Values estimated by a neural network for known or invented materials (not calculations).

With ML-r²SCAN and r²SCAN+rVV10, we obtain for Al$_7$Ge$_2$P$_7$ (space group R3m, rhombohedral) a static dielectric constant of 10.6.
With ML-r²SCAN+U and HSE06, we obtain for CaCuGe2O6 (space group P63mc) a static dielectric constant of 10.6.
Calculations on SrGe$_7$N$_{10}$ (space group P4/ncc, tetragonal) with ML-GGA-PBEsol yield a static dielectric constant of 16.0.
With ML-r²SCAN, we obtain for PbC (space group P3m1, trigonal) a static dielectric constant of 17.8.
With ML-r²SCAN and r²SCAN+rVV10, we obtain for AlIn$_3$Se$_4$ (space group I$\bar{4}$2m, tetragonal) a static dielectric constant of 29.0.
With ML-r²SCAN, we obtain for NH$_4$MgBr$_3$ (space group P6$_3$, hexagonal) a static dielectric constant of 6.47.
Calculations on ZnAlPS (space group Pna21) with ML-r²SCAN and HSE06 yield a static dielectric constant of 8.9.
Calculations on HfTl$_2$F$_6$ (space group P2$_1$/c, monoclinic) with ML-r²SCANh yield a static dielectric constant of 13.5.
With ML-r²SCAN and r²SCAN+rVV10, we obtain for MgLi$_2$SiTe$_4$ (space group I4/mmm, tetragonal) a static dielectric constant of 22.8.
With ML-r²SCAN, we obtain for Np$_2$Sr$_2$O$_7$ (space group P2$_1$/m, monoclinic) a static dielectric constant of 16.4.
With ML-r²SCAN+U, with HSE06's ε∞, we obtain for TiFeO$_3$ (space group Cc, monoclinic) a static dielectric constant of 25.3.
With ML-r²SCANh, we obtain for NaLaI$_3$O$_{10}$H (space group P$\bar{1}$, triclinic) a static dielectric constant of 9.9.
With ML-r²SCAN and r²SCAN+rVV10, we obtain for BiN$_2$Cl$_5$ (space group Immm, orthorhombic) a static dielectric constant of 7.3.
Calculations on Cs$_2$GeO$_3$ (space group Cmcm, orthorhombic) with ML-HSE yield a static dielectric constant of 9.9.
Calculations on HfAl$_2$MgN$_4$ (space group Pc, monoclinic) with ML-r²SCAN yield a static dielectric constant of 9.8.
With ML-r²SCAN, we obtain for Ba2ZrO4 (space group P21/c) a static dielectric constant of 18.0.
Calculations on SnSb$_4$Se$_8$ (space group F$\bar{4}$3m, cubic) with ML-r²SCAN and r²SCAN+rVV10 yield a static dielectric constant of 28.9.
With ML-r²SCAN and r²SCAN+rVV10, we obtain for Sn$_3$HfSe$_8$ (space group P1, triclinic) a static dielectric constant of 16.4.
With ML-r²SCAN, we obtain for Na$_{10}$SrSi$_6$SnO$_{20}$ (space group R$\bar{3}$m, rhombohedral) a static dielectric constant of 7.8.
With ML-HSE, we obtain for Pm$_2$GeSe$_4$ (space group P2/m, monoclinic) a static dielectric constant of 45.4.
Calculations on Ag6CoO4 (space group P42/nmc) with ML-r²SCAN+U and HSE06 yield a static dielectric constant of 10.3.
With ML-r²SCAN, we obtain for TmEr$_3$Na$_4$F$_{16}$ (space group I4$_1$/amd, tetragonal) a static dielectric constant of 7.9.
Calculations on Ta$_2$Mn$_3$O$_8$ (space group Cmce, orthorhombic) with ML-r²SCAN+U and HSE06 yield a static dielectric constant of 10.9.
With ML-r²SCAN, we obtain for LaLi$_2$RbS$_3$ (space group R$\bar{3}$m, rhombohedral) a static dielectric constant of 10.5.
With ML-r²SCAN, we obtain for Si$_{11}$As$_4$ (space group C2/m, monoclinic) a static dielectric constant of 11.4.
Calculations on Cu$_{12}$V$_4$Ta$_4$O$_{29}$ (space group C2/m, monoclinic) with ML-r²SCAN+U and HSE06 yield a static dielectric constant of 21.3.
With ML-r²SCAN and r²SCAN+rVV10, we obtain for BeZn3Te4 (space group P-43m) a static dielectric constant of 9.9.
With ML-PBEsol+U, we obtain for BaSr$_2$P$_2$O$_8$ (space group R$\bar{3}$, rhombohedral) a static dielectric constant of 13.6.
With ML-HSE06+D3, we obtain for YNa$_2$SbSe$_4$ (space group P2/m, monoclinic) a static dielectric constant of 41.0.
With ML-r²SCAN and r²SCAN+rVV10, we obtain for Ca$_2$RaP$_2$ (space group P$\bar{3}$m1, trigonal) a static dielectric constant of 13.7.
Calculations on ZrPbF$_6$ (space group Immm, orthorhombic) with ML-PBEsol+U yield a static dielectric constant of 20.9.
With ML-r²SCAN, we obtain for Sr2TiVCoO8 (space group P-1) a static dielectric constant of 30.0.